Approximate values from a learned model for possibly hypothetical materials (not calculations).

K0.5Na0.5TaO3/SrSn0.25Ti0.75O3 heterojunction on K0.5Na0.5Ta0.25Nb0.75O3(001); an ML model of a dielectric-dependent hybrid + SOC (remark: this method failed a lab check); CBM of SrSn0.25Ti0.75O3 relative to K0.5Na0.5TaO3 0.02 eV
BaZrO3/Ba0.5Pb0.5HfO3 heterojunction on LaScO3(001); an ML model of a dielectric-dependent hybrid + SOC (remark: this method failed a lab check); CBM of Ba0.5Pb0.5HfO3 relative to BaZrO3 -0.31 eV
PbTiO3/LaGaO3 heterojunction on Ba0.5Pb0.5TiO3(001); an ML model of a dielectric-dependent hybrid + SOC (remark: this method failed a lab check); CBM of LaGaO3 relative to PbTiO3 2.05 eV
NaSbO3/YScO3 heterojunction on YInO3(001); an ML model of a dielectric-dependent hybrid + SOC (remark: this method failed a lab check); CBM of YScO3 relative to NaSbO3 3.95 eV